Estimates from a network trained on simulations for materials that may not exist (not simulated directly)

When glassy Al<sub>0.71</sub>Y<sub>0.26</sub>Ge<sub>0.03</sub>O<sub>1.51</sub> is calculated with ML-r2SCAN with HSE06's shift (remark: a learned potential made the glass; this method failed a lab check), the estimated Tauc gap is 5.6 eV.
When glassy Te<sub>0.74</sub>Se<sub>0.21</sub>Ge<sub>0.05</sub> is calculated with ML-r2SCAN with HSE06's shift (remark: a learned potential made the glass; this method failed a lab check), the estimated Tauc gap is 0.6 eV.
We ran ML-r2SCAN with HSE06's shift on amorphous Hf47Nb25B15P13 oxide (remark: a learned potential made the glass; this method failed a lab check) and found that its estimated Tauc gap is 4.5 eV.
We ran ML-r2SCAN with HSE06's shift on glassy Al<sub>0.69</sub>Ti<sub>0.17</sub>La<sub>0.14</sub>O<sub>1.59</sub> (remark: a learned potential made the glass; this method failed a lab check) and found that its estimated Tauc gap is 4.5 eV.
We ran ML-r2SCAN with HSE06's shift on glassy Si<sub>0.61</sub>Zr<sub>0.27</sub>Ga<sub>0.12</sub>O<sub>1.94</sub> (remark: a learned potential made the glass; this method failed a lab check) and found that its estimated Tauc gap is 5.8 eV.
We ran ML-r2SCAN with HSE06's shift on glassy Ge<sub>0.53</sub>Se<sub>0.29</sub>Te<sub>0.18</sub> (remark: a learned potential made the glass; this method failed a lab check) and found that its estimated Tauc gap is 0.5 eV.
We ran ML-r2SCAN with HSE06's shift on glassy Se<sub>0.52</sub>Ta<sub>0.48</sub> (remark: a learned potential made the glass; this method failed a lab check) and found that its estimated Tauc gap is 2.3 eV.
We ran ML-r2SCAN with HSE06's shift on glassy Ge<sub>0.39</sub>Sn<sub>0.38</sub>Zn<sub>0.13</sub>Al<sub>0.1</sub>O<sub>1.82</sub> (remark: a learned potential made the glass; this method failed a lab check) and found that its estimated Tauc gap is 3.0 eV.